Calculated results with some random noise added

Compound & Space group & System & Method & Remark & Result \\
\hline
zinc-blende GaAs & - & substitutional Zn on the Ga site as a nearest neighbour of Zn substituting for Ga & approximate HSE06 & - & binding energy of the neutral pair -0.1 eV \\
α-quartz SiO2 & - & B substituting for Si paired with C substituting for Si at nearest-neighbour distance & approximate HSE06 & the host may rearrange around B_Si–C_Si(+1) & binding energy (positive if they attract) (B_Si(0) + C_Si(+1) → B_Si–C_Si(+1)) 0.82 eV \\
alpha-GaN & - & Li at an interstitial site next to the As-on-N substitution & approximate HSE06 & - & binding energy associated with As_N(+1) + Li_i(+1) → As_N–Li_i(+2) -0.3 eV \\
diamond cubic Si & - & nearest-neighbour pair of the Sn-on-Si substitution and one Zn atom in place of a host Si atom & approximate HSE06 & - & complex binding energy with E_F at the valence band's top 0.64 eV \\
wurtzite ZnO & - & Cl in place of one O atom next to Mg substituting for Zn & approximate HSE06 & - & energy gain upon Cl_O(+1) + Mg_Zn(0) → Cl_O–Mg_Zn(+1) -0.18 eV \\
polar orthorhombic HfO2 & - & Sr in place of one Hf atom paired with Sr on the Hf site & approximate HSE06 & - & energy lowering upon pairing, Sr_Hf(-2) + Sr_Hf(-2) → Sr_Hf–Sr_Hf(-4) -0.76 eV \\
α-Al2O3 & R-3c & C_Al-Ca_Al pair & approximate HSE06 & - & binding energy of the +1 complex 1.16 eV \\
β-Ga2O3 & - & F at a site normally held by O immediately neighbouring Cl at a site normally held by O & approximate HSE06 & - & binding energy (positive if they attract) (Cl_O(+1) + F_O(+1) → Cl_O–F_O(+2)) -0.4 eV \\
bixbyite In2O3 & Ia-3 & Si in place of one In atom paired with Si in place of one In atom & approximate HSE06 & - & energy released by the reaction Si_In(+1) + Si_In(+1) → Si_In–Si_In(+2) 0.19 eV \\
HfZrO4 & Pc & Al_Zr substitution paired with Sr replacing a Hf atom, an ordered alloy & approximate HSE06 & the host may rearrange around Al_Zr–Sr_Hf(0); the host may rearrange around Al_Zr(+1); the host may rearrange around Sr_Hf(+2) & equilibrium binding energy at the host's own trapped hole's level 0.85 eV \\
wurtzite AlN & - & S_N-Si_Al pair & approximate HSE06 & - & association energy for S_N(0) + Si_Al(+1) → S_N–Si_Al(+1) 0.64 eV \\
alpha-quartz GeO2 & P3121 & Hf_Ge substitution paired with substitutional Y on the Ge sublattice & approximate HSE06 & Hf_Ge–Y_Ge(0) is lower with its parts further apart; Y_Ge can rearrange into a lower defect & binding energy (positive if they attract) (Hf_Ge(0) + Y_Ge(0) → Hf_Ge–Y_Ge(0)) 0.17 eV \\